Estimates, from a fitted model

compound | ML-estimated Debye temperature θ_D [K]
Zn<sub>11</sub>P<sub>10</sub> is 370
SrCu3Ru4O12 (Im-3) is 490
CaV2P2 is 430
La<sub>3</sub>IrW<sub>3</sub> is 190
Y6HgS2 is 260
Re3Ge6.96Ga0.04 (Cmcm) is 420
BaV<sub>4</sub>Pd<sub>3</sub>Cl<sub>12</sub> is 200
La<sub>0.62</sub>Sm<sub>0.38</sub> (R-3m) is 150